compound	space group	functional	remark	result
Ga2SiSe5	C222_1, no. 20	ML-r2SCAN+rVV10	without LO-TO splitting	highest zone-center phonon 454 cm⁻¹
Ag4Sr2Si3O10	C2/c, no. 15	ML-r2SCAN+U	-	formation energy -2.28 eV per atom